Surrogate-model predictions for possibly hypothetical materials (not first-principles results).

When Ge2Se3 (space group Cmcm) is calculated with ML-r²SCAN, the electronic dielectric permittivity ε_el (r2SCAN meta-GGA) is 7.38. When the F vacancy (VF) in ScCs2F5 (space group P4/mmm) is calculated with ML-r2SCAN with HSE06 band edges (remark: further charges may be stable), the transition level ε(0/1-) measured from the VBM is 8.21 eV. When V5(Se2)(AsSe4)3 (space group Immm) is calculated with ML-r²SCAN, the E_form is -0.58 eV per atom. When ReNaSiO6 (space group P21/c) is calculated with ML-r²SCAN, the electronic dielectric permittivity ε_el (r2SCAN meta-GGA) is 2.92. When SiC:H glass (56 at.% Si, 13 at.% C and 31 at.% H, mass density 2.089 g cm⁻³) is calculated with ML-r2SCAN+rVV10 (remark: a learned potential made the glass), the Young's modulus is 87 GPa. When RhAgSe2 (space group R-3m) is calculated with ML-r²SCAN, the electronic dielectric permittivity ε_el (r2SCAN meta-GGA) is 13.8. We ran ML-r²SCAN on Ta4CaS8(0001) (space group P63/mmc) and found that its vacuum work function is 2.32 eV. We ran ML-HSE06 with spin–orbit coupling on the junction between InAlP (In fraction 0.0625) and Al0.75Ga0.25As0.75Sb0.25 on GaP(110) (remark: this method failed a lab check) and found that its conduction band lineup (Al0.75Ga0.25As0.75Sb0.25 measured from In0.0625Al0.9375P) is -0.09 eV. We ran ML-PBEsol on V3Be2Si(11-20) (space group P63/mmc) and found that its surface energy per unit area is 2.46 J/m^2. When Ti2O9Ta2 (space group Cmce) is calculated with ML-r²SCAN, the static ε_r is 33.6. We ran ML-r2SCAN+U and HSE06 on URb2Cs2GeF12 (space group P-3m1) and found that its ε_∞ is 2.12. We ran ML-r2SCAN and r2SCAN+rVV10 on AlCa7H7Cl10 (space group C222) and found that its static ε_r is 7.9. We ran ML-r2SCAN+rVV10 on MgAg(100) on lutetium pyrosilicate (110), lattice match 2 (remark: this method failed a lab check) and found that its W_sep is 0.87 J/m^2. We ran ML-r2SCAN+rVV10 on Nb5B6(010) on cubic tantalum nitride (100) (remark: this method failed a lab check) and found that its W_sep is 4.17 J/m^2. When OsY2B10(010) (space group Pbam) is calculated with ML-r²SCAN, the surface energy per unit area is 2.65 J/m^2. When a silver gallium selenide (101)/indium antimonide (110) junction is calculated with ML-r2SCAN+rVV10 with HSE06 band edges, the valence band lineup (AgGaSe2 measured from InSb) is -0.85 eV.